Approximate values from a learned model for real and hypothetical materials.

Within ML-DD-RSH-CAM, a lithium self-interstitial in Li2AgF6 (P-1, no. 2) (remark: further charges may be stable) is found to have a trap level Et − Ev (1+/0) of 3.20 eV.
Neodymium at the mercury position in Ag2HgGeS4 (Pc, no. 7) was studied in ML-HSE06 (remark: further charges may be stable; 4f levels left out), where its trap level Et − Ev (1+/0) equals 1.55 eV.
O on P's site in Mg2P2O7 (P21/c) was studied in ML-r²SCAN with HSE06 band edges (remark: further charges may be stable), where its trap level Et − Ev (1+/0) equals 1.93 eV.
W on Nb's site in LiNbO3 (R3c) was studied in ML-HSE06 (remark: further charges may be stable), where its trap level Et − Ev (1+/0) equals 4.24 eV.
Interstitial Ca in CaMg5Bi4 (P-3m1) was studied in ML-HSE06 (remark: further charges may be stable), where its trap level Et − Ev (1+/0) equals 0.51 eV.
Within ML-HSE06, Lu on Mg's site in Mg3Al2Si3O12 (Ia-3d) (remark: further charges may be stable) is found to have a trap level Et − Ev (1+/0) of 6.60 eV.
Sb on Ga's site in Ga2InSb3 (I-4m2) was studied in ML-HSE06 (remark: further charges may be stable), where its trap level Et − Ev (1+/0) equals 0.54 eV.
Iron at the lithium position in lithium dimolybdate (Li2Mo2O7) (P-1, no. 2) was studied in ML-HSE06 (remark: further charges may be stable), where its trap level Et − Ev (1+/0) equals 4.07 eV.
Within ML-HSE06, antisite phosphorus on the aluminum sublattice in InAl2P3 (Cc, no. 9) (remark: further charges may be stable) is found to have a trap level Et − Ev (1+/0) of 1.49 eV.
A phosphorus monovacancy in SrLi2AsP3 (P2_1/c, no. 14) was studied in ML-HSE06 (remark: further charges may be stable), where its trap level Et − Ev (1+/0) equals 0.87 eV.
Hydrogen at an interstitial site in TeSe2 (R-3m, no. 166) was studied in ML-HSE06 (remark: further charges may be stable), where its trap level Et − Ev (1+/0) equals 0.37 eV.
Within ML-HSE06, a germanium self-interstitial in AgGaGe2O6 (C2/c, no. 15) (remark: further charges may be stable) is found to have a trap level Et − Ev (1+/0) of 2.49 eV.
Antisite sodium on the cadmium sublattice in Ba2Na3Cd3GeAs5 (P6_3mc, no. 186) was studied in ML-r²SCAN+rVV10 with HSE06 band edges (remark: further charges may be stable), where its trap level Et − Ev (1+/0) equals 0.01 eV.
Phosphorus at the carbon position in Lu4C3 (I-43d, no. 220) was studied in ML-r²SCAN with HSE06 band edges (remark: further charges may be stable), where its trap level Et − Ev (1+/0) equals 1.08 eV.
Dysprosium at the barium position in Ba2CdAs2 (Cmc2_1, no. 36) was studied in ML-DD-RSH-CAM (remark: further charges may be stable; 4f levels left out), where its trap level Et − Ev (1+/0) equals 1.20 eV.
Molybdenum at the vanadium position in manganese pyrovanadate (Mn2V2O7) (Fdd2, no. 43) was studied in ML-DD-RSH-CAM (remark: further charges may be stable), where its trap level Et − Ev (1+/0) equals 2.36 eV.
Within ML-DD-RSH-CAM, antisite aluminum on the indium sublattice in InAl2As3 (I-42d, no. 122) (remark: further charges may be stable) is found to have a trap level Et − Ev (1+/0) of 0.01 eV.
Within ML-r²SCAN with HSE06 band edges, hydrogen at an interstitial site in strontium fluorochloride (SrClF) (P4/nmm, no. 129) (remark: further charges may be stable) is found to have a trap level Et − Ev (1+/0) of 4.51 eV.
Within ML-HSE06, lithium at an interstitial site in AuAlTe2 (Ibam, no. 72) (remark: further charges may be stable) is found to have a trap level Et − Ev (1+/0) of 1.43 eV.
Scandium at the magnesium position in magnesium sulfide (MgS) (R3m, no. 160) was studied in ML-HSE06 (remark: further charges may be stable), where its trap level Et − Ev (1+/0) equals 3.74 eV.
Antimony at the silicon position in Li3SiS (R-3m, no. 166) was studied in ML-DD-RSH-CAM (remark: further charges may be stable), where its trap level Et − Ev (1+/0) equals 1.55 eV.
Within ML-r²SCAN+rVV10 with HSE06 band edges, antisite silicon on the phosphorus sublattice in Sr2AlSiP (P2_1/m, no. 11) (remark: further charges may be stable) is found to have a trap level Et − Ev (1+/0) of 0.23 eV.
Within ML-r²SCAN+rVV10 with HSE06 band edges, aluminum at the magnesium position in ordered Mg0.25Cd0.75Te (I-42m, no. 121) (remark: further charges may be stable) is found to have a trap level Et − Ev (1+/0) of 1.99 eV.
Within ML-HSE06, a tellurium monovacancy in HfOTe (P2_13, no. 198) (remark: further charges may be stable) is found to have a trap level Et − Ev (1+/0) of 1.63 eV.
Scandium at the neodymium position in KNdS2 (R-3m, no. 166) was studied in ML-r²SCAN+rVV10 with HSE06 band edges (remark: further charges may be stable; 4f levels left out), where its trap level Et − Ev (1+/0) equals 0.11 eV.
Nitrogen at the oxygen position in SrLu2NiO5 (Pnma, no. 62) was studied in ML-HSE06 (remark: further charges may be stable), where its trap level Et − Ev (1+/0) equals 0.77 eV.
Within ML-r²SCAN with HSE06 band edges, chlorine at the oxygen position in lutetium niobate (LuNbO4) (C2/c, no. 15) (remark: further charges may be stable) is found to have a trap level Et − Ev (1+/0) of 3.82 eV.
Within ML-r²SCAN with HSE06 band edges, molybdenum at the vanadium position in ScAl2V8(BO3)11 (R32, no. 155) (remark: further charges may be stable) is found to have a trap level Et − Ev (1+/0) of 2.22 eV.
Cerium at the thallium position in Rb3TlCr2O8 (P-3m1, no. 164) was studied in ML-r²SCAN with HSE06 band edges (remark: further charges may be stable), where its trap level Et − Ev (1+/0) equals 2.79 eV.
Within ML-HSE06, antisite indium on the silver sublattice in AgInTeS (Cc, no. 9) (remark: further charges may be stable) is found to have a trap level Et − Ev (1+/0) of 1.11 eV.
Within ML-r²SCAN with HSE06 band edges, chlorine at the oxygen position in BaLu2O4 (Pnma, no. 62) (remark: further charges may be stable) is found to have a trap level Et − Ev (1+/0) of 4.69 eV.
In on Sn's site in MgBeSn2P4 (I-4) was studied in ML-HSE06 (remark: further charges may be stable), where its trap level Et − Ev (1+/0) equals 0.06 eV.